This document contains no calculations or measurements, only machine-learned estimates of what each named method would give. Some random noise has been added.

Estimated r2SCAN bulk-to-interface segregation energy for one Fe atom in an interstitial position at the plane of contact between ErSi and Si(110) (remark: an idealized interface): about -1.9 eV.
The estimated r2SCAN+rVV10 work of adhesion (energy per area to part the interface into relaxed surfaces, leaving the impurity where the energy is lower) for Tl(0001) on ζ-Fe2N-type W2C(111) with Si at 11.5 atoms per nm² trapped beneath the film (remark: this method has passed no lab check, and failed one on pairs that react) is 1.2 J/m².
The predicted relaxed separation energy per unit area for Al3Sc(111) on rutile-type IrO2(110) with N at a dose of 1.2e15 cm^-2 where the two meet (remark: this method has passed no lab check, and failed one on pairs that react), using estimated r2SCAN+rVV10, is about 4.02 J/m2.
The interstitial trapping energy (energy before capture minus energy after, neutral charge states throughout) that estimated HSE06 assigns to interstitial Pt attached to the vacancy-dopant cluster Be4V in Si is 2.8 eV.
Modelling a layer of Cu(001) on a substrate of N-ended TaN(10-12) (tungsten carbide structure) with O at an areal density of 8.0 nm^-2 sandwiched between them (remark: not checked against measurements) with estimated r2SCAN, one finds that the interfacial work of separation (both surfaces relaxed, impurity retained by the one that binds it more strongly) is 0.98 J/m².
In this work, the pair binding strength (energy by which the neutral pair lies below its separate neutral constituents) for a defect pair in α-Al2O3 with interstitial Ti next to one Sb atom in place of a host Al atom at the estimated HSE06 level is 1.4 eV.
In the estimated HSE06 description of Si on the O sublattice in the first coordination shell of interstitial Fe in SrTiO3, the binding energy (drop in energy from two distant neutral defects to one neutral pair) is 2.5 eV.
The value we adopt for the estimated r2SCAN work of separation (relaxed separated slabs minus the joined interface, per unit area, with the impurity on its preferred side) of the interface between Sn(100) and tungsten carbide-type TaN(10-10) containing C at a coverage of 1.25 ML (remark: not checked against measurements) is 0.1 J/m2.
The estimated r2SCAN value of the relaxed separation work (lower of the values for leaving the impurity on the film or on the substrate) for Pd(001) on tungsten carbide-type MoC(10-10) with a sheet density of 5.4e14 F atoms per cm² where the two meet (remark: not checked against measurements) is about 1.19 J/m².
